Estimates for ideal, clean interfaces

Calculations on a Mg(0001) coating on V2O5(001) (shcherbinaite type) with ML-predicted r2SCAN+rVV10 (remark: this method failed a lab check: a work of adhesion's change between two substrates) yield an interface separation energy of 2.73 J/m2.
Calculations on Fm-3m Fe3Si(110) on P63/mmc Sr(10-11) with ML-predicted r2SCAN+rVV10 yield a work of separation per unit area of 1.81 J/m2.
Calculations on ZrTe(10-11) (P-6m2)/HoRh(100) (Pm-3m) with ML-predicted r2SCAN+rVV10 yield a work of separation per unit area of 3.23 J/m2.
With ML-predicted r2SCAN+rVV10, we obtain for ZrTe2(0001) (P-3m1)/MgSb2O6(001) (P42/mnm) (remark: this method failed a lab check: work of separation) a work of separation per unit area of 0.4 J/m2.
With ML-predicted r2SCAN+rVV10, we obtain for NiSi(001) (Pnma)/Ir3Si(001) (I4/mcm) a work of separation per unit area of 4.44 J/m2.
With ML-predicted r2SCAN+rVV10, we obtain for BeTe(100) (F-43m)/Cu2CdSnS4(001) (I-42m) a work of separation per unit area of 0.82 J/m2.
With ML-predicted r2SCAN+rVV10, we obtain for LaB6(111) (Pm-3m)/Hf2S(0001) (P63/mmc) a work of separation per unit area of 3.25 J/m2.
With ML-predicted r2SCAN+rVV10, we obtain for Pm-3m CsPbBr3(110) on P-4m2 InGaAs2(112) [zincblende (110)] a work of separation per unit area of 0.46 J/m2.